ML estimates for materials that may not exist

With an ML model of a dielectric-dependent hybrid+SOC, we obtain for the SrxPb1−xSnO3 (x = 0.5)/BiScO3 heterojunction, coherently strained to (001)-oriented BiInO3 (remark: this method failed a lab check) a conduction band offset ΔEc (positive if lower in Sr0.5Pb0.5SnO3) of 0.4 eV. Calculations on β-In0.5Ga1.5O3/β-Al0.5In0.25Ga1.25O3 on β-Al0.25Ga1.75O3(−201) with an ML model of a dielectric-dependent hybrid+SOC (remark: this method failed a lab check) yield a conduction band offset ΔEc (positive if lower in β-In0.5Ga1.5O3) of 0.5 eV. Calculations on the β-AlGaO3/β-(AlxGa1−x)2O3 (x = 0.75) heterojunction, coherently strained to (010)-oriented β-Al1.25In0.25Ga0.5O3 with an ML model of a dielectric-dependent hybrid+SOC (remark: this method failed a lab check) yield a conduction band offset ΔEc (positive if lower in β-AlGaO3) of 0.4 eV. With an ML model of a dielectric-dependent hybrid+SOC, we obtain for the KTaO3/BaTixGe1−xO3 (x = 0.75) heterojunction, coherently strained to (001)-oriented Ba0.5Pb0.5SnO3 (remark: this method failed a lab check) a conduction band offset ΔEc (positive if lower in KTaO3) of -0.2 eV. With an ML model of a dielectric-dependent hybrid+SOC, we obtain for the β-(InxGa1−x)2O3 (x = 0.125)/β-AlGaO3 heterojunction, coherently strained to (001)-oriented β-Al0.75In0.5Ga0.75O3 (remark: this method failed a lab check) a conduction band offset ΔEc (positive if lower in β-In0.25Ga1.75O3) of 1.0 eV. With an ML model of a dielectric-dependent hybrid+SOC, we obtain for LaGa0.5Lu0.5O3/K0.5Ag0.5TaO3 on CaHfO3(001) (remark: this method failed a lab check) a conduction band offset ΔEc (positive if lower in LaGa0.5Lu0.5O3) of -3.1 eV. With an ML model of a dielectric-dependent hybrid+SOC, we obtain for the SrHfO3/LaLuO3 heterojunction, coherently strained to (001)-oriented KTaO3 (remark: this method failed a lab check) a conduction band offset ΔEc (positive if lower in SrHfO3) of 1.1 eV. Calculations on the β-Ga2O3/β-Al0.25In0.5Ga1.25O3 heterojunction, coherently strained to (001)-oriented β-Al1.25In0.5Ga0.25O3 with an ML model of a dielectric-dependent hybrid+SOC (remark: this method failed a lab check) yield a conduction band offset ΔEc (positive if lower in β-Ga2O3) of -0.2 eV.